Estimated by a model fitted to DFT

We ran ML-predicted r2SCAN+rVV10 on Sb2Te3(0001) (R-3m) with a LaSn3(111) (Pm-3m) overlayer (remark: this method failed a lab check: work of separation) and found that its work of separation is 0.55 J m-2. We ran ML-predicted r2SCAN+rVV10 on Al(111) bonded to bixbyite-type In2O3(110) (remark: this method failed a lab check: a work of adhesion's change between two substrates) and found that its work of separation is 1.97 J m-2. We ran ML-predicted r2SCAN+rVV10 on Cr3C(010) (Pnma) with a VIr3(111) (Pm-3m) overlayer and found that its work of separation is 6.36 J m-2. We ran ML-predicted r2SCAN+rVV10 on VN(100) (Fm-3m) with a TiW(110) (Fd-3m) [bcc (110)] overlayer and found that its work of separation is 3.67 J m-2.